Machine-learning estimates, not calculations

1. Pbam Bi2Al4O9(010)/F-43m GaAs(110): ML-predicted r²SCAN+rVV10 work of separation 0.5 J/m²
2. I4/mmm NbGa3(001)/P-3m1 Ta2C(0001): ML-predicted r²SCAN+rVV10 work of separation 4.77 J/m²
3. I4/mmm NbGa3(001)/Fm-3m Ir2P(100): ML-predicted r²SCAN+rVV10 work of separation 5.93 J/m²
4. P4/nmm HfSiS(001)/Cmcm LaRh(010): ML-predicted r²SCAN+rVV10 work of separation 1.17 J/m²
5. Pm-3m TbMg(100)/P-43m Cu3VS4(100): ML-predicted r²SCAN+rVV10 (remark: this method failed a lab check: work of separation) work of separation 2.64 J/m²
6. P4/mbm Hf3Si2(100) on P63/mmc AuSn(0001): ML-predicted r²SCAN+rVV10 work of separation 3.38 J/m²
7. Fm-3m Yb(100)/P4/nmm PbBrF(001): ML-predicted r²SCAN+rVV10 (remark: this method failed a lab check: work of separation) work of separation 0.54 J/m²
8. Fm-3m Al(111) on Im-3m Cr(100): ML-predicted r²SCAN+rVV10 work of separation 3.42 J/m²
9. Pm-3m HoHg(100)/I41/a CaWO4(001): ML-predicted r²SCAN+rVV10 (remark: this method failed a lab check: work of separation) work of separation 2.4 J/m²
10. Pnma SrCO3(101)/F-43m BN(100): ML-predicted r²SCAN+rVV10 work of separation 1.38 J/m²
11. P-31m Ta2N(0001) on Pm-3m MgAu(110): ML-predicted r²SCAN+rVV10 work of separation 3.18 J/m²
12. Im-3m V(110)/R-3m GaGeTe(0001): ML-predicted r²SCAN+rVV10 (remark: this method failed a lab check: work of separation) work of separation 1.41 J/m²
13. Pnma Cr3C(001)/R3m NiS(11-20): ML-predicted r²SCAN+rVV10 work of separation 4.07 J/m²
14. P6/mmm YB2(10-11)/P213 PtAl(100): ML-predicted r²SCAN+rVV10 work of separation 3.07 J/m²
15. Pm-3m Ba3SnO(100) on Pbcn Rh2O3(100): ML-predicted r²SCAN+rVV10 (remark: this method failed a lab check: work of separation) work of separation 2.91 J/m²
16. Pmmn TaNi3(010)/R-3m NaHF2(11-20): ML-predicted r²SCAN+rVV10 (remark: this method failed a lab check: work of separation) work of separation 1.01 J/m²
17. Fm-3m NiSi2(111) on Pm-3m NbRh3(100): ML-predicted r²SCAN+rVV10 work of separation 4.34 J/m²
18. Pm-3m RuAl(100)/P42/mnm CoGa3(001): ML-predicted r²SCAN+rVV10 work of separation 5.15 J/m²
19. Pb(111) on a WB(112) substrate: ML-predicted r²SCAN+rVV10 (remark: this method has passed no lab check, and failed one on pairs that react) work of separation 1.55 J/m²
20. Pm-3m PrMg(100) on R-3m PtCoO2(01-12): ML-predicted r²SCAN+rVV10 work of separation 3.57 J/m²
21. Cmcm ScGe(001)/P4/mbm YB4(110): ML-predicted r²SCAN+rVV10 work of separation 3.14 J/m²
22. P63/mmc RhTe(10-10)/Fm-3m Na2S(110): ML-predicted r²SCAN+rVV10 (remark: this method failed a lab check: work of separation) work of separation 0.36 J/m²
23. R32 Ni3S2(01-12) on R-3m KYS2(0001): ML-predicted r²SCAN+rVV10 (remark: this method failed a lab check: work of separation) work of separation 0.46 J/m²
24. Pm-3m BaNbO3(100)/I4mm BaSrTi2O6(110) [perovskite (100)]: ML-predicted r²SCAN+rVV10 (remark: this method failed a lab check: work of separation) work of separation 3.01 J/m²
25. Pm-3m PrMg(100) on F-43m GaP(110): ML-predicted r²SCAN+rVV10 (remark: this method failed a lab check: work of separation) work of separation 2.18 J/m²
26. I4/m Zr5Te4(110)/Pnma PbBr2(101): ML-predicted r²SCAN+rVV10 (remark: this method failed a lab check: work of separation) work of separation 0.55 J/m²
27. P63/mmc La(0001)/P-3m1 Ni2In3(10-10): ML-predicted r²SCAN+rVV10 work of separation 2.64 J/m²
28. I41/a BaMoO4(001)/P41212 MgAs4(100): ML-predicted r²SCAN+rVV10 work of separation 0.52 J/m²
29. P-6m2 TaN(10-11)/P63/mcm Sc5Si3(10-10): ML-predicted r²SCAN+rVV10 work of separation 3.7 J/m²
30. R-3c AlF3(0001)/Fd-3m Ge(100): ML-predicted r²SCAN+rVV10 work of separation 0.57 J/m²
31. C2/m TaTe2(20-1)/P4/nmm ZrS(001): ML-predicted r²SCAN+rVV10 work of separation 0.52 J/m²
32. Fd-3m YNi2(100)/Pm-3m VRh3(100): ML-predicted r²SCAN+rVV10 work of separation 4 J/m²